Estimated by a model fitted to DFT

{"formula": "Ag (110)/NdSe (100) stack", "xc": "ML-estimated r2SCAN+rVV10", "work per unit area to separate the interface into two free surfaces [J/m2]": 1.36}
{"formula": "YCo5 (0001)/Sr (0001) stack", "xc": "ML-estimated r2SCAN+rVV10", "work per unit area to separate the interface into two free surfaces [J/m2]": 2.44}
{"formula": "Fd-3m LaRh2(110) on Fm-3m HfB12(110)", "xc": "ML-estimated r2SCAN+rVV10", "work per unit area to separate the interface into two free surfaces [J/m2]": 4.64}
{"formula": "WC (10-11)/ZnO (0001)A stack", "xc": "ML-estimated r2SCAN+rVV10", "remark": "this method failed a lab check: work of separation", "work per unit area to separate the interface into two free surfaces [J/m2]": 3.39}
{"formula": "PrMg (111)/CaTi2O4 (001) stack", "xc": "ML-estimated r2SCAN+rVV10", "work per unit area to separate the interface into two free surfaces [J/m2]": 1.81}
{"formula": "CaGeN2 (001)/KZnF3 (100) stack", "xc": "ML-estimated r2SCAN+rVV10", "work per unit area to separate the interface into two free surfaces [J/m2]": 1.88}
{"formula": "Ta (110)/Ta-terminated tungsten carbide-structured TaN (0001) stack", "xc": "ML-estimated r2SCAN+rVV10", "remark": "this method has passed no lab check, and failed one on pairs that react", "reversible work per unit area to separate the interface into two free surfaces [J/m2]": 5.65}
{"formula": "NiB (111)/CuAu (110) stack", "xc": "ML-estimated r2SCAN+rVV10", "work per unit area to separate the interface into two free surfaces [J/m2]": 2.89}
{"formula": "CuPd (110)/RuB2 (210) stack", "xc": "ML-estimated r2SCAN+rVV10", "remark": "this method has passed no lab check, and failed one on pairs that react", "reversible work per unit area to separate the interface into two free surfaces [J/m2]": 3.45}
{"formula": "Ga (010)/OsB2 (110) stack", "xc": "ML-estimated r2SCAN+rVV10", "remark": "this method has passed no lab check, and failed one on pairs that react", "reversible work per unit area to separate the interface into two free surfaces [J/m2]": 2.52}
{"formula": "Na2Te (111)/KErS2 (10-14) stack", "xc": "ML-estimated r2SCAN+rVV10", "work per unit area to separate the interface into two free surfaces [J/m2]": 0.41}
{"formula": "Ca (111)/YF3 (010) stack", "xc": "ML-estimated r2SCAN+rVV10", "remark": "this method failed a lab check: a work of adhesion's change between two substrates", "reversible work per unit area to separate the interface into two free surfaces [J/m2]": 0.57}
{"formula": "HgIn (11-20)/Ca2Si (001) stack", "xc": "ML-estimated r2SCAN+rVV10", "remark": "this method failed a lab check: work of separation", "work per unit area to separate the interface into two free surfaces [J/m2]": 1.43}
{"formula": "TiRe (110)/Ti3O (0001) stack", "xc": "ML-estimated r2SCAN+rVV10", "work per unit area to separate the interface into two free surfaces [J/m2]": 5.06}
{"formula": "Ti5Si3 (10-10)/DyCl3 (021) stack", "xc": "ML-estimated r2SCAN+rVV10", "remark": "this method failed a lab check: work of separation", "work per unit area to separate the interface into two free surfaces [J/m2]": 1.33}
{"formula": "Nb3Se4 (10-10)/Ni3Se2 (01-12) stack", "xc": "ML-estimated r2SCAN+rVV10", "work per unit area to separate the interface into two free surfaces [J/m2]": 0.99}
{"formula": "TiSi2 (010) [Cmcm]/TiS3 (101) stack", "xc": "ML-estimated r2SCAN+rVV10", "remark": "this method failed a lab check: work of separation", "work per unit area to separate the interface into two free surfaces [J/m2]": 2.24}
{"formula": "Pnma Pt2Ge3(100) on P63mc InN(11-20)", "xc": "ML-estimated r2SCAN+rVV10", "remark": "this method failed a lab check: work of separation", "work per unit area to separate the interface into two free surfaces [J/m2]": 2.07}
{"formula": "TiC (100)/Ir3Ge7 (100) stack", "xc": "ML-estimated r2SCAN+rVV10", "work per unit area to separate the interface into two free surfaces [J/m2]": 2}
{"formula": "Nb3Se4 (11-20)/RhSi (111) stack", "xc": "ML-estimated r2SCAN+rVV10", "work per unit area to separate the interface into two free surfaces [J/m2]": 1.4}
{"formula": "Y2BiO2 (103)/AlGaAs2 (100) [zincblende (110)] stack", "xc": "ML-estimated r2SCAN+rVV10", "remark": "this method failed a lab check: work of separation", "work per unit area to separate the interface into two free surfaces [J/m2]": 0.94}
{"formula": "P-6m2 WN(10-12) on Pm-3m TbMg(100)", "xc": "ML-estimated r2SCAN+rVV10", "work per unit area to separate the interface into two free surfaces [J/m2]": 3.51}
{"formula": "CuAu (101)/NbC (100) stack", "xc": "ML-estimated r2SCAN+rVV10", "work per unit area to separate the interface into two free surfaces [J/m2]": 2.05}
{"formula": "Cu15Si4 (110)/Ga2AsP (100) [zincblende (110)] stack", "xc": "ML-estimated r2SCAN+rVV10", "remark": "this method failed a lab check: work of separation", "work per unit area to separate the interface into two free surfaces [J/m2]": 1.64}
{"formula": "Ba (110)/Al-terminated Ti2AlC (0001) stack", "xc": "ML-estimated r2SCAN+rVV10", "remark": "this method has passed no lab check, and failed one on pairs that react", "reversible work per unit area to separate the interface into two free surfaces [J/m2]": 1.49}
{"formula": "In (101)/PbI2 (0001) stack", "xc": "ML-estimated r2SCAN+rVV10", "remark": "this method failed a lab check: work of separation", "work per unit area to separate the interface into two free surfaces [J/m2]": 0.25}
{"formula": "FeRh (110)/LaS (100) stack", "xc": "ML-estimated r2SCAN+rVV10", "work per unit area to separate the interface into two free surfaces [J/m2]": 1.78}
{"formula": "LaGaO3 (001)/rhombohedral BaTiO3 (11-20) stack", "xc": "ML-estimated r2SCAN+rVV10", "work per unit area to separate the interface into two free surfaces [J/m2]": 2.83}
{"formula": "MnPt (110)/K3Sb (10-10) stack", "xc": "ML-estimated r2SCAN+rVV10", "remark": "this method failed a lab check: work of separation", "work per unit area to separate the interface into two free surfaces [J/m2]": 1.06}
{"formula": "Ru(0001) on WSi-ended W5Si3(110) (W5Si3 structure)", "xc": "ML-estimated r2SCAN+rVV10", "remark": "this method has passed no lab check, and failed one on pairs that react", "reversible work per unit area to separate the interface into two free surfaces [J/m2]": 5.16}
{"formula": "β-Co (110)/Ge (110) stack", "xc": "ML-estimated r2SCAN+rVV10", "remark": "this method failed a lab check: work of separation", "work per unit area to separate the interface into two free surfaces [J/m2]": 3.09}
{"formula": "Ag(001) on PdSi(111) (MnP structure)", "xc": "ML-estimated r2SCAN+rVV10", "remark": "this method has passed no lab check, and failed one on pairs that react", "reversible work per unit area to separate the interface into two free surfaces [J/m2]": 2.05}